Predictions of a model fitted to DFT for possibly hypothetical materials (not first-principles results):

When MnSb2Se4 (C2/m) is calculated with ML-r2SCAN+rVV10, the predicted band gap volume deformation potential is 1.38 eV.

We ran ML-DFT-r2SCAN on Ta3PtY (P2_1/m) and found that its absorptive part ε2 of the interband dielectric function averaged from 800 to 2500 nm is 49.6.

We ran ML-DFT-r2SCAN on Y2Au2Sr (P2_1/m) and found that its spectral reflectance R(λ) at 650 nm is 58.6 %.

We ran ML-DFT-r2SCAN on Mg3Rh4Cu (P4/mmm) and found that its product of electrical resistivity ρ and carrier mean free path λ is 8.6 ×10⁻¹⁶ Ω m².

We ran ML-DFT-r2SCAN on CdMg3Te4 (P-43m) and found that its total IR intensity is 1812 km/mol.

We ran ML-r2SCAN+rVV10 with HSE06 band edges on the Se self-interstitial (Se(i)) in SrMg2Se3 (Cc) (in the growth that favours it most) (remark: further charges may be stable) and found that its E_f(q = -1, EF = E_VBM) is 3.68 eV.

We ran ML-DFT-r2SCAN on NiMn3Sb (Pm-3m) and found that its B/G is 2.13.

We ran ML-r2SCAN+U on WCoSmLiO6 (P2_1) and found that its elastic constant C12 is 103 GPa.